Estimates for ideal, clean interfaces

At the estimated r2SCAN+rVV10 level, tetragonal AlInAs₂(100) [zincblende (110)]/B1 MgO(100) shows a work of separation of 0.48 J/m².
According to estimated r2SCAN+rVV10, tetragonal Sn(110)/hexagonal YCuO₂(101̄0) (remark: this method failed a lab check: work of separation) has a work of separation of 0.74 J/m².
At the estimated r2SCAN+rVV10 level, the baddeleyite-structured ZrO₂(111)/Rh(111) interface (remark: this method failed a lab check: a work of adhesion's change between two substrates) shows a work of separation of 1.43 J/m².
According to estimated r2SCAN+rVV10, tetragonal Ir₃Si(001)/orthorhombic Ru₂Si(001) has a work of separation of 4.74 J/m².